Estimates, from a fitted model

# ML-estimated band gap [electronvolts]; ML-estimated volume per atom [Å³ per atom]; ML-estimated highest phonon frequency [cm^-1]; ML-estimated high-frequency dielectric constant; ML-estimated Debye temperature [K]
Ba2PN3 (space group P63mc) | 2.90 17.1 1067 5.1 310
KGdZnSe3 | 2.81 28 234 5.5 200
Li2Ca2CoSe2O2 | 2.14 15.9 612 4.69 310
Pd0.99Pt0.01I2O6 | 1.24 14.8 815 4.69 210
BaSm2CoS5 | 1.40 23 373 6.7 280
ZrGd2O5 | 5.06 14.3 723 4.22 420
NaP0.5In0.5PdS4 | 1.77 23 556 5.4 210
RbLaS3 | 2.72 29 411 4.68 220
Tl2SeCl6 | 2.52 27 317 4.63 150
RbBr0.04Cl0.96 | 8.12 36 128 2.20 170
La3K0.164Cu0.656SnS7 | 2.26 24 397 5.9 270
AgCr5S8 | 1.14 17.8 402 9.5 320
Mg2VInN4 (space group Pmn21) | 2.46 12.8 824 5.6 550
Cu2CdGeS2.92Se1.08 | 1.84 21 376 7.2 270
LiSm(CO3)2 | 6.14 10.9 1500 2.99 450
Al2As2EuKP | 1.13 26 422 7.4 260
Cu0.5715Ag0.0635Ga0.61Ge0.38S2 | 2.39 20 413 6.3 320
Gd1.99Al0.01O2S | 4.65 17.1 459 4.90 370
RbAg5O3 (space group Pca21, no. 29) | 1.59 18.5 560 5.3 160
Na2Ba3S4 | 3.51 29 266 4.26 240
Sc2Sr3O6 | 4.85 14.9 666 3.69 440
Cs0.6K1.4Se | 2.71 39 129 3.25 160
yttrium disulfide | 2.16 20 418 7.3 350
Cd0.5Zn0.5S0.6Se0.4 | 2.49 23 320 5.5 240